β-AlInxGa1−xO3 (x = 0.5)/β-(AlxGa1−x)2O3 (x = 0.25) heterojunction, pseudomorphic on β-Al0.25In0.25Ga1.5O3(−201)
functional: an ML model of a dielectric-dependent hybrid + spin-orbit coupling
remark: this method failed a lab check
CBO (β-Al0.5Ga1.5O3 − β-AlIn0.5Ga0.5O3): -0.05 eV